Formula	Space group	Functional	Mean electron effective mass [electron masses]
monoclinic TiOsF₆	#12	ML-r2SCAN+U	4.1
tetragonal LiSiBS₄	#82	ML-DFT-r2SCAN	0.67
orthorhombic Na₃Ag₁₈B₁₆AuO₃₈	#66	ML-DFT-r2SCAN	2.74
monoclinic Li₂Sn₂Ru₃Se₉	#5	ML-DFT-r2SCAN	1.01
triclinic Ag₂MgSiSe₂S₂	#2	ML-DFT-r2SCAN	0.241
C7H11ClCuN2O	P-1	ML-r2SCAN+rVV10	18.4
Tl3K2InBr6	C2/m	ML-r2SCAN+rVV10	0.46
tetragonal Ag₈GeS₆	#81	ML-r2SCAN+rVV10	0.195